Machine-learning estimates, not calculations

4H-SiC, nearest-neighbour configuration of a single F atom replacing C and C at an interstitial site by surrogate HSE06 => defect-pair binding energy for F_C(+1) + C_i(+1) → F_C–C_i(+2) 2.88 eV
monoclinic HfO2 [P21/c], Y_Hf-Na_i pair by ML-predicted HSE06 (remark: shallow levels aren't counted) => ε(+1/0) referenced to the valence band edge 0.29 eV
monoclinic ZrO2, Ca_Zr-W_Zr complex by estimated HSE06 => binding energy of the pair in charge state -3 -0.25 eV
wurtzite GaN, As on N's site next to interstitial F by ML-predicted HSE06 => pair binding energy at total charge +3 1.68 eV
α-Al2O3, Si_Al-Si_Al complex by ML-estimated HSE06 (remark: shallow levels aren't counted) => 0/-2 level, VBM-referenced 6.9 eV